Ru (space group P63/mmc, No. 194), dilute Ga dopant by ML-DFT-r2SCAN => heat of solution from its element -0.06 eV